ML estimates for known or invented materials (not calculations)

[ML-r²SCAN+U, with HSE06's ε∞] Rb2Ni2(SO4)3 (P213): static dielectric constant κ = 6.46
[ML-r²SCANh] tetragonal MnZnHg2Te4 (I-42m, No. 121): static dielectric constant κ = 14.0
[ML-r²SCAN and r²SCAN+rVV10] Ca4SnAs4 (P-43n): static dielectric constant κ = 17.5
[ML-r²SCAN+U and HSE06] monoclinic CrMnF7 (P21/c, No. 14): static dielectric constant κ = 6.22